formula, space group, case, functional, remark, result
film of crystalline Mo₃TaC₄ on amorphous zirconia, -, -, ML-DFT-r2SCAN, a learned potential made the glass, unrelaxed work of separation 1.62 J/m²
BaMgBe₄Tl₂Te₇, P1̄, at 300 K, ML-r2SCAN+rVV10, -, isotopically pure lattice thermal conductivity 0.49 W/(m K)